Rough figures, taken from calculations and perturbed at random

{"formula": "HfZrO4", "sg": "Pc", "case": "Ti on Hf's site next to Y on Hf's site, an ordered alloy", "xc": "approximate HSE06", "binding energy for all-neutral constituents [eV]": 0.37}
{"formula": "alpha-Al2O3", "case": "C on Al's site next to interstitial O", "xc": "approximate HSE06", "binding energy (positive if they attract) (C_Al(+1) + O_i(-2) → C_Al–O_i(-1)) [eV]": 3.72}
{"formula": "wurtzite GaN", "sg": "P63mc", "case": "extra, interstitial F atom paired with a H interstitial", "xc": "approximate HSE06", "remark": "F_i–H_i(+2) can rearrange into a lower defect; F_i–H_i can rearrange into a lower defect; F_i can rearrange into a lower defect", "energy lowering upon pairing, F_i(+1) + H_i(+1) → F_i–H_i(+2) [eV]": 0.11}
{"formula": "monoclinic HfO2", "case": "In_Hf-Zr_Hf complex", "xc": "approximate HSE06", "binding energy for E_F pinned at the conduction band's bottom [eV]": -0.25}
{"formula": "4H-SiC", "case": "Ge on the Si site beside B substituting for Si", "xc": "approximate HSE06", "binding energy (positive if they attract) (between neutral defects) [eV]": 0.26}